Machine-learning estimates, not calculations

Q: What does surrogate r²SCAN+rVV10 give for Pbcm TlF(100) on P63mc AlN(11-20)?
A: The work of separation is 0.62 J/m².

Q: What does surrogate r²SCAN+rVV10 give for Cd (0001) bonded to TaSi2 (0001) (remark: this method has passed no lab check, and failed one on pairs that react)?
A: The work of separation is 1.88 J/m².

Q: What does surrogate r²SCAN+rVV10 give for P63/mmc Ti(10-11) on R-3c LaAlO3(10-14) (remark: this method failed a lab check: work of separation)?
A: The work of separation is 2.42 J/m².

Q: What does surrogate r²SCAN+rVV10 give for Pd(111) on Li3PO4(110) (lithiophosphate structure) (remark: this method failed a lab check: a work of adhesion's change between two substrates)?
A: The work of separation is 0.68 J/m².

Q: What does surrogate r²SCAN+rVV10 give for Li (110) bonded to 4H-structured SiC (10−10) (remark: this method failed its lab check)?
A: The work of separation is 2.88 J/m².

Q: What does surrogate r²SCAN+rVV10 give for Fm-3m ScS(100) on P4/nmm ZrSiSe(001)?
A: The work of separation is 1.12 J/m².

Q: What does surrogate r²SCAN+rVV10 give for KYS2 (0001) (R-3m) on top of ZnAl2S4 (111) (Fd-3m)?
A: The work of separation is 0.93 J/m².

Q: What does surrogate r²SCAN+rVV10 give for MgCu2 (110) (Fd-3m) on top of CuAu3 (111) (Pm-3m)?
A: The work of separation is 2.72 J/m².

Task: estimate the surrogate r²SCAN+rVV10 result for Ga (010) bonded to LiTaO3 (11−20) (remark: this method failed a lab check: a work of adhesion's change between two substrates).
Answer: work of separation 0.88 J/m²

Q: What does surrogate r²SCAN+rVV10 give for F-43m SiC(110) on P-4m2 CdZnTe2(100) [zincblende (110)]?
A: The work of separation is 1.29 J/m².

Q: What does surrogate r²SCAN+rVV10 give for TiAl (110) (P4/mmm) on top of La2O2Se (01-11) (P-3m1) (remark: this method failed a lab check: work of separation)?
A: The work of separation is 1.38 J/m².

Task: estimate the surrogate r²SCAN+rVV10 result for Fddd TiSi2(001) on Pbcn FeAl3Si2(110).
Answer: work of separation 2.84 J/m²

Q: What does surrogate r²SCAN+rVV10 give for Au (001) bonded to Li2O (111) (remark: this method failed a lab check: a work of adhesion's change between two substrates)?
A: The work of separation is 0.76 J/m².

Task: estimate the surrogate r²SCAN+rVV10 result for CuAu3 (100) (Pm-3m) on top of BN (100) (F-43m) (remark: this method failed a lab check: work of separation).
Answer: work of separation 1.82 J/m²

Q: What does surrogate r²SCAN+rVV10 give for P63/mmc Zn(0001) on Pbcn W2C(101)?
A: The work of separation is 3.03 J/m².

Q: What does surrogate r²SCAN+rVV10 give for Ti3B4 (001) (Immm) on top of SnO2 (100) (P4_2/mnm) (remark: this method failed a lab check: work of separation)?
A: The work of separation is 3.79 J/m².

Q: What does surrogate r²SCAN+rVV10 give for PdF4 (100) (Fdd2) on top of GeO2 (100) (P4_2/mnm)?
A: The work of separation is 0.45 J/m².

Task: estimate the surrogate r²SCAN+rVV10 result for Nb2C (100) (Pnma) on top of YB4 (110) (P4/mbm).
Answer: work of separation 3.69 J/m²

Q: What does surrogate r²SCAN+rVV10 give for Ni2Ge (100) (Pnma) on top of ZrTe5 (010) (Cmcm)?
A: The work of separation is 0.94 J/m².

Q: What does surrogate r²SCAN+rVV10 give for CoAl (110) bonded to ZrN (001) (remark: this method has passed no lab check, and failed one on pairs that react)?
A: The work of separation is 2.75 J/m².

Task: estimate the surrogate r²SCAN+rVV10 result for Fm-3m Au(110) on P3121 BaZnO2(10-10) (remark: this method failed a lab check: work of separation).
Answer: work of separation 1.22 J/m²

Q: What does surrogate r²SCAN+rVV10 give for P4/mcc TaTe4(100) on P41212 Ti5Si4(101)?
A: The work of separation is 1.71 J/m².

Task: estimate the surrogate r²SCAN+rVV10 result for Ru7B3 (0001) (P6_3mc) on top of PrMg (100) (Pm-3m).
Answer: work of separation 4.14 J/m²

Task: estimate the surrogate r²SCAN+rVV10 result for Cmc21 Si2N2O(010) on R-3c Fe2O3(0001).
Answer: work of separation 2.48 J/m²

Task: estimate the surrogate r²SCAN+rVV10 result for YP (100) (Fm-3m) on top of Pd13Te3 (100) (Fd-3m).
Answer: work of separation 2.21 J/m²

Task: estimate the surrogate r²SCAN+rVV10 result for Ni2B (110) (I4/mcm) on top of ZrO2 (100) (Pca2_1) (remark: this method failed a lab check: work of separation).
Answer: work of separation 1.78 J/m²

Q: What does surrogate r²SCAN+rVV10 give for P4/mcc NbTe4(100) on I4/m Ti4O5(001)?
A: The work of separation is 1.13 J/m².

Task: estimate the surrogate r²SCAN+rVV10 result for Pt2B (0001) (P6_3/mmc) on top of PdHg (101) (P4/mmm).
Answer: work of separation 3.06 J/m²

Q: What does surrogate r²SCAN+rVV10 give for Fm-3m Cu(111) on Pm-3m ScRh3(100)?
A: The work of separation is 3.82 J/m².

Task: estimate the surrogate r²SCAN+rVV10 result for Ir (111) (Fm-3m) on top of Ti2N (111) (P4_2/mnm).
Answer: work of separation 5.61 J/m²

Q: What does surrogate r²SCAN+rVV10 give for Sc5Ge3 (0001) (P6_3/mcm) on top of LaOF (101) (P4/nmm) (remark: this method failed a lab check: work of separation)?
A: The work of separation is 1.28 J/m².

Q: What does surrogate r²SCAN+rVV10 give for NbSe2 (0001) (P6_3/mmc) on top of PdTe2 (0001) (P-3m1)?
A: The work of separation is 0.43 J/m².